Machine-learning estimates, not calculations

| Compound | Method | Remark | Interfacial work of separation [J/m^2] |
|---|---|---|---|
| Im-3m Fe(110) on Fm-3m HfC(100) | estimated r²SCAN+rVV10 | - | 3 |
| orthorhombic Pt$_{2}$Ge$_{3}$ (201)/tetragonal TaNi$_{2}$ (001) stack | estimated r²SCAN+rVV10 | - | 3.5 |
| W (100) [Pm$\bar{3}$n]/cubic YH$_{2}$ (110) stack | estimated r²SCAN+rVV10 | - | 2.9 |
| cubic InSb (110)/rhombohedral NaScO$_{2}$ (10$\bar{1}$4) stack | estimated r²SCAN+rVV10 | - | 0.4 |
| Zn (0001) on B-ended MgB$_{2}$ (0001) | estimated r²SCAN+rVV10 | this method has passed no lab check, and failed one on pairs that react | 2.8 |
| cubic K2PtCl6(100)/trigonal CdAs2O6(10-10) interface | estimated r²SCAN+rVV10 | - | 0.3 |
| cubic V$_{3}$Sn (110)/orthorhombic Co$_{2}$Si (100) stack | estimated r²SCAN+rVV10 | - | 6.2 |
| Cmce KO(010) on Pnnm OsSb2(101) | estimated r²SCAN+rVV10 | - | 0.9 |